Approximate values from a learned model for possibly hypothetical materials (not simulated directly)

When a CuPd(110)/C54-type TiSi$_2$(111) stack is calculated with ML-r²SCAN+rVV10 (remark: this method failed a lab check), the separation work is 3.43 J m-2.
When a Sn(100)/LaPO$_4$(001) stack is calculated with ML-r²SCAN+rVV10 (remark: this method failed a lab check), the separation work is 0.46 J m-2.